| crystal | symmetry | method | predicted band gap [eV] |
|---|---|---|---|
| Cs2La8Ge2As2S5 | I4/mmm | ML-HSE06 | 0.00 |
| Ga20O48TiY11 | F222 | ML-HSE06 | 2.16 |